Estimates, from a fitted model

For each compound: ML-estimated low-frequency dielectric constant; ML-estimated formation enthalpy [eV per atom]; ML-estimated thermal conductivity [W m⁻¹ K⁻¹]; ML-estimated volume per atom [Å³]
Pmmm Sr2Tb2Co4O11 | 18.3, -2.38, 3.4, 11.29
Li2PtO2 | 12.2, -1.50, 5.6, 10.57
CoBr2·H2O | 5.5, -0.87, 1.8, 16.82
Sr5Ta2Nb2Te15 | 24.5, -0.98, 0.45, 30.7
Cd0.9Zn0.1As2 | 16.9, -0.10, 1.7, 25.1
Ca2FeSbO6 | 20.1, -2.46, 4.2, 11.63
CoTeSbO6 | 11.0, -1.38, 7.6, 11.60
P21/c CaSi2H6O8 | 6.3, -2.11, 1.7, 9.42